Estimated by a model fitted to DFT

F-43m GaAs(100) on Pnma LaCrO3(001) was studied in ML-predicted r2SCAN+rVV10, where its work of interfacial separation equals 1.1 J/m^2. iridium (001) deposited on tungsten disilicide (110) was studied in ML-predicted r2SCAN+rVV10 (remark: this method has passed no lab check, and failed one on pairs that react), where its work of separation (WoS) equals 5.44 J/m^2. Cmcm TaB(010) on P42/mnm MnF2(110) was studied in ML-predicted r2SCAN+rVV10 (remark: this method failed a lab check: work of separation), where its work of interfacial separation equals 2.2 J/m^2. Within ML-predicted r2SCAN+rVV10, monoclinic Ni<sub>3</sub>Sn<sub>4</sub> (100) grown on trigonal platinum disulfide (0001) (remark: this method failed a lab check: work of separation) is found to have a work of interfacial separation of 1.53 J/m^2. cubic vanadium nitride (100) grown on hexagonal scandium diboride (11-20) was studied in ML-predicted r2SCAN+rVV10, where its work of interfacial separation equals 2.82 J/m^2. monoclinic molybdenum dioxide (010) grown on monoclinic niobium ditelluride (20-1) was studied in ML-predicted r2SCAN+rVV10, where its work of interfacial separation equals 0.33 J/m^2. Within ML-predicted r2SCAN+rVV10, Pnma Ba3GeO(010) on P63mc ZnO(11-20) is found to have a work of interfacial separation of 1.13 J/m^2. rhombohedral boron (11-20) grown on cubic yttrium dititanate (110) was studied in ML-predicted r2SCAN+rVV10, where its work of interfacial separation equals 1.81 J/m^2. tetragonal ditungsten boride (001) grown on hexagonal AuSn (10-10) was studied in ML-predicted r2SCAN+rVV10, where its work of interfacial separation equals 3.14 J/m^2. tetragonal ditantalum silicide (101) grown on rhombohedral PtTe (0001) was studied in ML-predicted r2SCAN+rVV10, where its work of interfacial separation equals 1.65 J/m^2. tetragonal digallium pentatelluride (100) grown on fluorite calcium fluoride (111) was studied in ML-predicted r2SCAN+rVV10, where its work of interfacial separation equals 0.21 J/m^2. Within ML-predicted r2SCAN+rVV10, tetragonal Hf<sub>2</sub>Ge (101) grown on hcp erbium (10-10) is found to have a work of interfacial separation of 2.75 J/m^2. Within ML-predicted r2SCAN+rVV10, F-43m DyNiSb(110) on Pnma GeS(100) is found to have a work of interfacial separation of 1.07 J/m^2. Within ML-predicted r2SCAN+rVV10, cubic scandium arsenide (100) grown on tetragonal Zr<sub>5</sub>Te<sub>4</sub> (110) is found to have a work of interfacial separation of 1.05 J/m^2. cubic CoGa (110) grown on cubic potassium zinc fluoride (100) was studied in ML-predicted r2SCAN+rVV10 (remark: this method failed a lab check: work of separation), where its work of interfacial separation equals 0.87 J/m^2. Within ML-predicted r2SCAN+rVV10, C15 YPt<sub>2</sub> (100) grown on C49 zirconium disilicide (010) is found to have a work of interfacial separation of 3.73 J/m^2. Within ML-predicted r2SCAN+rVV10, lithium (110) deposited on Sc-terminated scandium diboride (11−21) (remark: this method has passed no lab check, and failed one on pairs that react) is found to have a work of separation (WoS) of 1.51 J/m^2. P63/mmc Co(0001) on Fm-3m HoS(100) was studied in ML-predicted r2SCAN+rVV10, where its work of interfacial separation equals 1.99 J/m^2. Fm-3m Pd(111) on Cmcm YGe(111) was studied in ML-predicted r2SCAN+rVV10, where its work of interfacial separation equals 3.53 J/m^2. Within ML-predicted r2SCAN+rVV10, P6/mmm YbSi2(10-11) on I4/mmm In(110) is found to have a work of interfacial separation of 1.03 J/m^2. monoclinic copper germanium sulfide (010) grown on zinc-blende zinc telluride (110) was studied in ML-predicted r2SCAN+rVV10, where its work of interfacial separation equals 0.35 J/m^2. hexagonal ruthenium (10-10) grown on orthorhombic Y<sub>3</sub>Ge<sub>5</sub> (001) was studied in ML-predicted r2SCAN+rVV10, where its work of interfacial separation equals 4.03 J/m^2. tetragonal iron platinum (101) grown on tetragonal Th<sub>2</sub>N<sub>2</sub>Te (101) was studied in ML-predicted r2SCAN+rVV10 (remark: this method failed a lab check: work of separation), where its work of interfacial separation equals 1.06 J/m^2. I4/mmm Ba2ZnN2(001) on R-3m Cs2O(0001) was studied in ML-predicted r2SCAN+rVV10, where its work of interfacial separation equals 0.24 J/m^2.